Estimates for ideal, clean interfaces

P212121 KAs(001) on I4/mmm Na2HgO2(001) was studied in estimated r2SCAN+rVV10, where its work of separation equals 0.36 J/m².